Machine-learning estimates, not calculations

We ran ML-estimated r²SCAN+rVV10 on the TiB(210)/RuGa₂(010) interface (remark: this method failed a lab check: work of separation) and found that its work of separation is 3.85 J/m^2.
When the NbIr₃(100)/ScPdSb(100) interface is calculated with ML-estimated r²SCAN+rVV10 (remark: this method failed a lab check: work of separation), the work of separation is 3.52 J/m^2.
When the TbZn(110)/ThCu₂P₂(0001) interface is calculated with ML-estimated r²SCAN+rVV10 (remark: this method failed a lab check: work of separation), the work of separation is 2.04 J/m^2.
When the ZrB₂(101̄1)/ThSe₂(100) interface is calculated with ML-estimated r²SCAN+rVV10 (remark: this method failed a lab check: work of separation), the work of separation is 1.17 J/m^2.
We ran ML-estimated r²SCAN+rVV10 on the Ni₃Ge(110)/NaInSe₂(101̄4) interface (remark: this method failed a lab check: work of separation) and found that its work of separation is 1.83 J/m^2.
We ran ML-estimated r²SCAN+rVV10 on the Rb₂Se(110)/SiO₂(100) [P4₁2₁2] interface and found that its work of separation is 1.6 J/m^2.
When the ScPd₃(110)/ZrRh₃(110) interface is calculated with ML-estimated r²SCAN+rVV10, the work of separation is 4.89 J/m^2.
We ran ML-estimated r²SCAN+rVV10 on the In(101)/SrCl₂(110) interface (remark: this method failed a lab check: work of separation) and found that its work of separation is 0.3 J/m^2.
We ran ML-estimated r²SCAN+rVV10 on the TiSi(110)/YbHg(100) interface and found that its work of separation is 2.19 J/m^2.
When the CoGa(110)/GaGeTe(0001) interface is calculated with ML-estimated r²SCAN+rVV10 (remark: this method failed a lab check: work of separation), the work of separation is 0.47 J/m^2.
When Pm-3m MgPd(111) on Fm-3m ThN(111) is calculated with ML-estimated r²SCAN+rVV10, the work of separation is 3.13 J/m^2.
We ran ML-estimated r²SCAN+rVV10 on the HfIr₃(111)/KH(100) interface (remark: this method failed a lab check: work of separation) and found that its work of separation is 1.18 J/m^2.
We ran ML-estimated r²SCAN+rVV10 on P63/mmc Re(0001) on Fddd TiSi2(111) and found that its work of separation is 3.98 J/m^2.
We ran ML-estimated r²SCAN+rVV10 on Fm-3m TbTe(100) on Pm-3m HfIr3(100) and found that its work of separation is 3.04 J/m^2.
When Re(0001) on CaMoO₄(112) is calculated with ML-estimated r²SCAN+rVV10 (remark: this method failed a lab check: a work of adhesion's change between two substrates), the work of separation is 1.03 J/m^2.
We ran ML-estimated r²SCAN+rVV10 on CuZn(110) on NaCl(110) (remark: this method failed a lab check: a work of adhesion's change between two substrates) and found that its work of separation is 0.44 J/m^2.
We ran ML-estimated r²SCAN+rVV10 on the La₂BiO₂(103)/TlBiTe₂(0001) interface (remark: this method failed a lab check: work of separation) and found that its work of separation is 0.41 J/m^2.
When the NbGe₂(0001)/NiGe(001) interface is calculated with ML-estimated r²SCAN+rVV10, the work of separation is 2.35 J/m^2.
We ran ML-estimated r²SCAN+rVV10 on the Ti₂Se(100)/GaAs(110) interface (remark: this method failed a lab check: work of separation) and found that its work of separation is 1.91 J/m^2.
We ran ML-estimated r²SCAN+rVV10 on the VNi₃(112)/Pt(111) interface and found that its work of separation is 4.97 J/m^2.
We ran ML-estimated r²SCAN+rVV10 on the Ba₂CaWO₆(001)/CsCl(110) interface and found that its work of separation is 0.49 J/m^2.
We ran ML-estimated r²SCAN+rVV10 on P3121 Se(10-10) on Fm-3m Na2Te(111) and found that its work of separation is 0.34 J/m^2.
We ran ML-estimated r²SCAN+rVV10 on Cu3Au(111) on TiSi2(111) (C54 structure) (remark: this method has passed no lab check, and failed one on pairs that react) and found that its work of separation is 2.56 J/m^2.
We ran ML-estimated r²SCAN+rVV10 on the Ti₅Se₄(110)/BaMg₂P₂(101̄1) interface (remark: this method failed a lab check: work of separation) and found that its work of separation is 0.78 J/m^2.